Estimates, from a fitted model

Columns: ML-estimated lattice parameter a [Å]; ML-estimated Debye temperature θ_D [kelvins]
Cs2SiCl6 (Fm-3m, no. 225), 10.69, 140
TbZnRu (P-62m, no. 189), 6.83, 240
NaCoSe2 (R-3m, no. 166), 3.556, 280
GeBi6O10 (R-3m, no. 166), 9.36, 250
TbPd2Cd20 (Fd-3m, no. 227), 12.39, 200
Mo0.95Nb0.05 (Im-3m, no. 229), 3.639, 450
HgPd2In (Fm-3m, no. 225), 5.544, 190
CsBaSb (P4/nmm, no. 129), 6.219, 120
Ba3NiPbO6 (R-3c, no. 167), 9.11, 290
CaSbSi (P63/mmc), 4.677, 280
Bi2TeS2 (R-3m, no. 166), 4.206, 190
TlGe (Pm-3m, no. 221), 4.241, 120
MgSi2In2 (P-3m1, no. 164), 4.336, 260
TiRuSb (F-43m, no. 216), 5.794, 300
K2Zr2S9 (R3, no. 146), 8.19, 240
Pt2CoSn (I4/mmm, no. 139), 4.273, 260